Estimates for ideal, clean interfaces

formula; functional; remark; separation work [J/m^2]
I4/mcm CuAl2(110) on P63/mcm Y5Ge3(10-10); ML-r²SCAN+rVV10; -; 2.39
P4/mbm YB4(100) on P6/mmm ScB2(0001); ML-r²SCAN+rVV10; -; 3.32
I41/amd Mo2N(001) on Fm-3m Al(111); ML-r²SCAN+rVV10; -; 2.68
P6/mmm YGa2(11-20) on Fm-3m ZrB12(110); ML-r²SCAN+rVV10; -; 2.92
film of NaScO2 (0001) on SiGe (110); ML-r²SCAN+rVV10; -; 0.55
film of Ti6Ge5 (010) on MgGeP2 (110); ML-r²SCAN+rVV10; this method failed a lab check: work of separation; 1.61
film of cubic La (111) on HfSiO4 (101); ML-r²SCAN+rVV10; this method failed a lab check: work of separation; 1.81
P-3m1 SrZn2P2(10-11) on Fm-3m NaF(100); ML-r²SCAN+rVV10; -; 0.42
film of HfO2 (001) (Pbca) on CuBS2 (101); ML-r²SCAN+rVV10; -; 1.32
film of Cr2AlC (0001) on WSi2 (101); ML-r²SCAN+rVV10; -; 4.66
film of Ag (110) on ZnWO4 (010); ML-r²SCAN+rVV10; this method failed a lab check: work of separation; 0.68
Fm-3m ZrN(100) on Cmmm Ta5B6(010); ML-r²SCAN+rVV10; -; 4.46